Machine-learning estimates, not calculations

## PbS(110) with an YAlO3(001) overlayer
ML-estimated r²SCAN+rVV10 results
work of separation: 0.8 J/m^2

## TiSi2(001) [Fddd] with a Ti3SiC2(0001) overlayer
ML-estimated r²SCAN+rVV10 results
work of separation: 4.18 J/m^2

## MnAl(001) with a ScPt(111) overlayer
ML-estimated r²SCAN+rVV10 results
work of separation: 3.22 J/m^2

## ZnSiO3(100) with a Na2Te(111) overlayer
ML-estimated r²SCAN+rVV10 results
work of separation: 1.5 J/m^2

## ZnGeAs2(100) with a MgSiAs2(100) overlayer
ML-estimated r²SCAN+rVV10 results
work of separation: 2.09 J/m^2

## I4/mmm VNi3(101) on Fd-3m ZrMo2(110)
ML-estimated r²SCAN+rVV10 results
work of separation: 5.34 J/m^2

## Pt2Si(100) with a Ti3AlC(100) overlayer
ML-estimated r²SCAN+rVV10 results
work of separation: 3.46 J/m^2

## Pcca BiGaO3(001) on Fm-3m KI(110)
ML-estimated r²SCAN+rVV10 results
work of separation: 0.39 J/m^2

## Pnma LaInO3(100) on Pm-3m BaZrO3(110)
ML-estimated r²SCAN+rVV10 results
work of separation: 2.75 J/m^2

## SrO(110) (rock salt structure) with a Li(110) overlayer
ML-estimated r²SCAN+rVV10 results
remark: this method failed a lab check: a work of adhesion's change between two substrates
work of separation: 1.45 J/m^2

## Sr3P2O8(0001) with a BaSiO3(001) overlayer
ML-estimated r²SCAN+rVV10 results
work of separation: 1 J/m^2

## MgAg(100) with a HoTl(100) overlayer
ML-estimated r²SCAN+rVV10 results
work of separation: 2.24 J/m^2

## P63/mmc Pt2B(10-10) on Fm-3m SrS(100)
ML-estimated r²SCAN+rVV10 results
remark: this method failed a lab check: work of separation
work of separation: 1.06 J/m^2

## LaGa2(10-12) with a ZrGe2(001) overlayer
ML-estimated r²SCAN+rVV10 results
work of separation: 1.82 J/m^2

## RuO2(110) with a HoRh(110) overlayer
ML-estimated r²SCAN+rVV10 results
work of separation: 3.89 J/m^2

## MgWO4(010) with a TiSi(210) overlayer
ML-estimated r²SCAN+rVV10 results
remark: this method failed a lab check: work of separation
work of separation: 0.79 J/m^2

## Pd(111) on V2C(110) (ζ-Fe2N structure)
ML-estimated r²SCAN+rVV10 results
remark: this method has passed no lab check, and failed one on pairs that react
work of separation: 4.48 J/m^2

## Co2Si(001) with a NbTe2(20-1) overlayer
ML-estimated r²SCAN+rVV10 results
work of separation: 1.29 J/m^2

## Na2PtO2(010) with a SrSe(100) overlayer
ML-estimated r²SCAN+rVV10 results
work of separation: 0.74 J/m^2

## Ca(111) with a hexagonal Co(0001) overlayer
ML-estimated r²SCAN+rVV10 results
work of separation: 2.57 J/m^2

## Cmcm ScGe2(001) on Imma BaAg2(011)
ML-estimated r²SCAN+rVV10 results
work of separation: 1.37 J/m^2

## monoclinic HfO2(111) with a hexagonal ZnS(10-10) overlayer
ML-estimated r²SCAN+rVV10 results
work of separation: 0.92 J/m^2

## CuGaS2(110) with a CuSe2(010) overlayer
ML-estimated r²SCAN+rVV10 results
remark: this method failed a lab check: work of separation
work of separation: 0.96 J/m^2

## Rb2S(110) with a BAs(110) overlayer
ML-estimated r²SCAN+rVV10 results
work of separation: 0.38 J/m^2

## InP(111)B with a Cu(111) overlayer
ML-estimated r²SCAN+rVV10 results
remark: this method failed a lab check: work of separation
work of separation: 1.95 J/m^2

## Cu2ZnSnS4(100) with a cubic PbTiO3(100) overlayer
ML-estimated r²SCAN+rVV10 results
work of separation: 0.46 J/m^2

## Mo2C(101) with a PdTe2(0001) overlayer
ML-estimated r²SCAN+rVV10 results
work of separation: 2.58 J/m^2

## YVO4(110) with a Ni(110) overlayer
ML-estimated r²SCAN+rVV10 results
remark: this method failed a lab check: work of separation
work of separation: 1.39 J/m^2

## Pm-3m LuMg(110) on Fddd TiGe2(111)
ML-estimated r²SCAN+rVV10 results
work of separation: 2.65 J/m^2

## RbSmO2(0001) with a hexagonal La(0001) overlayer
ML-estimated r²SCAN+rVV10 results
remark: this method failed a lab check: work of separation
work of separation: 0.28 J/m^2

## BaNiO3(11-20) with a rhombohedral Ga2O3(10-11) overlayer
ML-estimated r²SCAN+rVV10 results
work of separation: 1 J/m^2

## rhombohedral InSe(0001) with a TaS2(0001) overlayer
ML-estimated r²SCAN+rVV10 results
remark: this method failed a lab check: work of separation
work of separation: 0.27 J/m^2